Estimates, from a fitted model

# ML-estimated modulus of compression [GPa]; ML-estimated thermal conductivity [W/(m K)]; ML-estimated linear thermal expansion coefficient [10⁻⁶/K]; ML-estimated volume per atom [Å³]; ML-estimated modulus of rigidity [GPa]
YbZr₂, 59, 12, 10.6, 26.6, 23.9
Zr₀.₀₆Ta₀.₉₄, 195, 35, 6.5, 18.41, 67
MnTe0.95S0.05, 39.2, 2.0, 10.2, 26.1, 19.6
Ga₅Mg₆P₃Se₁₂Zn₃, 50, 2.2, 9.4, 23.2, 24.5
S₄TaYb, 59, 2.0, 10.4, 21.5, 28.3
SeTi₁₂, 109, 6.7, 10.6, 17.28, 51
Ba₃ClO₁₀V₃, 49.6, 1.7, 12.9, 17.20, 23.1
P₂Rh₂Sm, 158, 18, 11.7, 15.85, 80
K₅LaO₄, 39.9, 1.8, 23.1, 21.1, 18.0
Hg₂O, 37.5, 2.0, 21.6, 19.37, 11.9
Pr₀.₉Ca₀.₁RhO₃, 180, 3.6, 9.0, 12.07, 74
Ca₀.₈₁Sr₀.₂Sn₁.₀₁Fe₀.₀₁Si₀.₉₈O₅, 119, 3.0, 8.1, 12.36, 58
P₂Pd₂Sc, 133, 22, 13.9, 15.22, 49.7
PFeO, 177, 14, 8.6, 10.88, 148
LuGa₃.₂Fe₈.₈, 140, 14, 12.4, 13.45, 65
Fe₂NbO₈Ta, 200, 3.5, 6.1, 11.20, 79
Bi₀.₁₇Sb₁.₈₃S₃, 30.0, 0.9, 18.2, 24.4, 16.9
Bi₃F₂₇I₃Tl, 18.2, 0.60, 25.6, 16.27, 9.2
Ag₂GeTb, 87, 18, 17.2, 19.66, 36.7
O₄Sr₂W, 148, 7.9, 9.9, 14.07, 68
FeZnCo4Te7, 68, 2.4, 13.2, 21.0, 29.8
Fe₀.₉₁Mn₀.₀₉, 145, 37, 12.2, 12.02, 79
Ge₃N₈, 67, 21, 9.7, 12.61, 54
Li₂O₅PSi, 90, 4.6, 13.2, 9.97, 57
BaH₂NiO₁₀Se₃, 43.7, 1.6, 19.0, 13.52, 24.9
Zr₁.₈₆Ni₂Sn₁.₁₄ [P4₂/mnm], 146, 13, 10.4, 17.05, 68
Nd₂O₁₃Te₅, 59, 1.3, 13.9, 15.32, 30.7
FeSc, 100, 22, 12.9, 16.26, 43.4
Ga₂Hg₃O₆, 92, 2.9, 10.7, 13.88, 29.7
ScN₀.₉₂Sn₀.₀₈, 196, 14, 9.0, 12.05, 143
BaHf₃Pr₄S₁₆Sm₂, 74, 0.9, 12.5, 22.6, 39.0
OsB₀.₉₅Si₀.₀₅, 396, 47, 5.5, 10.33, 195